Crystal  Symmetry  Functional  Incompressibility [GPa]
Mg5Pd2Ag  Pbam, orthorhombic  ML-r2SCAN  72